SiSeO₄ [P4₂/m], (101) slab by ML-RPBE → adsorption energy of N by RPBE 2.64 eV
Cs2NaAl3F12 [R-3m] by ML-DFT-r2SCAN → mean lattice thermal conductivity with one isotope of each element at 300 K by the Boltzmann equation in r2SCAN 1.70 W/(m K)
Rh(001)–BeAl₂O₄(101) (olivine structure) interface by ML-r2SCAN+rVV10 with HSE06 band edges → electron barrier 4.92 eV
gold gallium telluride AuGaTe₂ [Ibam], (110) slab by ML-RPBE → surface energy 0.03 J/m²
Ba₄SiIrO₉ [P1] by ML-DFT-r2SCAN → mean electron mass 9.0 electron masses
Au₈BiGa₂In₂Ta [P4/mmm] by ML-DFT-r2SCAN → resistivity at 300 K 26.1 μΩ cm
cadmium beryllium oxide Cd₃Be₂O₅ [P2] by ML-DFT-r2SCAN → predicted band gap 1.07 eV
Mn₃SAs [P4/nmm], (101) slab by ML-DFT-r2SCAN → surface energy 0.65 J/m²
intermetallic Sc₂CuAg [Fm3̄m] by ML-DFT-r2SCAN → resistivity at 300 K 21.8 μΩ cm
Ta₂AlC/ZnO(101̄0) Schottky junction by ML-DFT-r2SCAN → interface energy -1.68 J/m²
NiHfS3 [P21/m] by ML-r2SCAN+rVV10 → mean electron mass 0.96 electron masses
NbIn2MoF8 [P-1] by ML-r2SCAN+U (remark: without LO-TO splitting) → top optical phonon 553 cm⁻¹